Rough figures, taken from calculations and perturbed at random.

The electron barrier height shift obtained with approximate HSE06 with spin–orbit coupling for B for Si in plane 1 (site 1, with 1 Ti and 4 Si as neighbours) at a contact of amorphous Ti0.50Si0.50 on Si, sample 10 is about 0.22 eV.
The segregation energy per point defect that approximate LDA (Quantum ESPRESSO, on a learned potential's structure) assigns to a (10-13) grain boundary in Ru, second form, with B in hole 1 and B in hole 2 and B in hole 3 is -1.2 eV.
For vacancy-mediated carbon diffusion on the oxygen sublattice in monoclinic zirconium(IV) oxide (P2₁/c, charge state 0), the [0 1 0] migration barrier at the approximate HSE06 hybrid DFT level of theory is 2.95 eV.
In approximate r2SCAN meta-GGA, the complex binding energy for (B_Si–C_O)[+3] from B_Si[+1] + C_O[+2] (positive means attraction) associated with the carbon-boron pair (CO–BSi) in quartz (silicon(IV) oxide) (P3₂21) (remark: B_Si–C_O(+3) may not be converged; the host may rearrange around B_Si–C_O(+3)) is 4.8 eV.
In this work, the metastable trap level E_t − E_v (+2/+1) for carbon incorporated on the oxygen sublattice (CO) in sapphire (aluminum(III) oxide) at the approximate PBE0 level is 3.2 eV.
System: the magnesium-magnesium pair (MgAl–MgAl) in rhombohedral lanthanum aluminium oxide (remark: the host may rearrange around Mg_Al–Mg_Al(+1)); functional: approximate HSE06 hybrid DFT; complex binding energy for (Mg_Al–Mg_Al)[+1] from Mg_Al[0] + Mg_Al[+1] (positive means attraction): 0.7 eV.
With exchange and correlation described by approximate r2SCAN meta-GGA, the trap level E_t − E_v (+4/+3) for the zinc-nitrogen pair (ZnGa–NO) in beta-gallium sesquioxide (remark: the host may rearrange around N_O–Zn_Ga(+4)) is -0.47 eV.
Note that the approximate r²SCAN with HSE06 band edges Schottky barrier height for electrons for MoIr on GaSb(110) (remark: this method failed its lab check) is 0.26 eV.
Going by approximate HSE06 hybrid DFT, the metastable trap level E_t − E_v (0/-1) for the zinc-carbon pair (ZnGa–CN) in wurtzite gallium mononitride should be about 0.83 eV.
Estimated trap level E_t − E_v (+2/0) for the vacancy-strontium pair (VO–SrHf) in hafnium zirconate (HfZrO₄) (Pc, an ordered alloy) (remark: the host may rearrange around Sr_Hf–v_O(+2)) (approximate HSE06 hybrid DFT): 0.37 eV.
Method: approximate r²SCAN+rVV10 with HSE06 band edges; property: VBO (TeO₂ relative to SnSe₂); structure: SnSe2 on TeO2 (remark: this method failed a lab check: barrier for holes); value: about -0.6 eV.
The approximate HSE06 with spin–orbit coupling result for the VBO (Zn₀.₆₈₇₅Mg₀.₃₁₂₅Se₀.₁₂₅Te₀.₈₇₅ relative to Hg₀.₁₂₅Cd₀.₈₇₅S₀.₇₅Se₀.₂₅) of the interface of Zn₀.₆₈₇₅Mg₀.₃₁₂₅Se₀.₁₂₅Te₀.₈₇₅ with Hg₀.₁₂₅Cd₀.₈₇₅S₀.₇₅Se₀.₂₅ on Cd₀.₇₅Mg₀.₂₅Se(110) is about 0.6 eV.
